According to ML-DFT (r2SCAN), Cu and Ge on each other's sites in YCuGe (space group P-62m) (charge: 0) has an energy to exchange two nearby atoms of 1.52 eV.
According to ML-DFT (r2SCAN), a TiSi2/Ga2AsSb (110) stack has an interface energy of 1.17 J/m².
At the ML-DFT (r2SCAN) level, Sr2Pd3Ag (space group P63/mmc) shows a plasma frequency of 3.34 eV.
At the ML-r2SCAN with HSE06's shift level, Sn11Ge9As17Se63 glass (remark: a learned potential made the glass; this method failed a lab check) shows a predicted Tauc gap of 1.41 eV.
According to ML-DFT (r2SCAN), an ErGa3/ZnSe (001) stack has an interface energy of -0.52 J/m².
At the ML-r2SCAN+rVV10 level, Ta$_{0.54}$Si$_{0.21}$Hf$_{0.16}$Al$_{0.09}$O$_{2.225}$ glass (remark: a learned potential made the glass) shows a density of 6.37 g/cm³.
At the ML-hybrid DFT (HSE06) level, Ag3MnI3 (space group C2/m) shows a predicted band gap of 2.14 eV.
At the ML-r2SCAN+rVV10 with HSE06 band edges level, a film of Cu2CdGeS4 (010) on Ba2BiSbO6 (11-20) shows a valence offset (film less substrate) of 0.65 eV.
At the ML-r2SCAN+U level, BaNi3FeO8 (space group C2/m) shows a mean electron mass of 2.44 m_e.
According to ML-r2SCAN+rVV10, amorphous Si80Ni11Zr9 oxide (remark: a learned potential made the glass) has a density of 2.61 g/cm³.
At the ML-r2SCAN+rVV10 level, amorphous Nb75Mg25 oxynitride with 13% N (remark: a learned potential made the glass) shows a formation energy of -2.69 eV/atom.
According to ML-DFT (r2SCAN), neutral Vac_O in Ni2Sc2O7 (space group Fd-3m) (oxygen chemical potential at its upper limit) has a defect formation energy of 1.47 eV.
At the ML-DFT (r2SCAN) level, TaGaC (space group Ama2) shows a plasma frequency of 4.57 eV.
According to ML-r2SCAN+rVV10, Fm-3m CdF2(110) on P-4m2 Si3Ge(112) [diamond structure (110)] (remark: this method failed a lab check) has a work of separation of 1.91 J/m².
At the ML-r2SCAN+rVV10 with HSE06 band edges level, TiAl (101)/LaPO4 (010) (monazite structure) shows an electron barrier of 2.77 eV.
According to ML-DFT (r2SCAN), KPrSnTeSe2 (space group P3m1) has an electronic permittivity by r2SCAN of 8.1.
According to ML-DFT (r2SCAN), a (110) slab of Y2MgSnO6 (space group Cmc21) has an ionization energy of 6.04 eV.
According to ML-DFT (r2SCAN), Sr5V3O12F (space group Pna21) has a mean electron mass of 19.9 m_e.
At the ML-r2SCAN+U level, Li3Co6Ni4Mo2O19 (space group R3) shows a shear modulus of 70 GPa.
According to ML-r2SCAN+rVV10, BL CoTe2 (remark: this method failed a lab check) has a work of separation of 0.786 J/m².
At the ML-HSE06+D3 level, LiCaI3 (space group Cmc21) shows a predicted band gap of 4.89 eV.
According to ML-DFT (r2SCAN), Sr3VAs3O (space group Pnma) has a mean lattice thermal conductivity with one isotope of each element at 300 K by the Boltzmann equation in r2SCAN of 3.3 W/(m K).
At the ML-hybrid DFT (HSE06) level, a (100) slab of SrGa2As2O (space group Pmn21) (from the bulk band edges) shows an ionization energy of 4.58 eV.
At the ML-DFT (r2SCAN) level, Zr2Ni2Sb3 (space group C2/m) shows a plasma frequency of 2.68 eV.
According to ML-r2SCAN+rVV10, a (10-11) slab of KCuPtS3 (space group P-31m) has a surface energy of 0.60 J/m2.
According to ML-DFT (r2SCAN), a (010) slab of Sn4Ir3O14 (space group Cmmm) has a work function of 6.42 eV.
At the ML-r2SCAN+rVV10 level, Te10H10MnTa8O6 (space group P-1) shows a mean electron mass of 1.75 m_e.
According to ML-DFT (r2SCAN), Mg2AlSi2 (space group P-1) has an energy of formation of -0.01 eV/atom.
According to ML-DFT (r2SCAN), Al2O3 covered by Hf3Ag (remark: a learned potential made the glass) has a unrelaxed work of separation of 2.75 J/m².
According to ML-HSE06+SOC, ZnxCd1−xSe (x = 0.5625)/AlxGa1−xSb (x = 0.75) (substrate: In0.375Al0.625As(001)) (remark: this method failed a lab check) has an electron barrier from the first layer into the second of 0.66 eV.
At the ML-DFT (r2SCAN) level, a dilute Ni solute in Mg (space group P63/mmc) shows a heat of solution from its element of 0.39 eV.
At the ML-DFT (r2SCAN) level, HfSiO4 covered by crystalline Ru3NbC4 (remark: a learned potential made the glass; this method failed a lab check) shows an effective work function of 4.58 eV.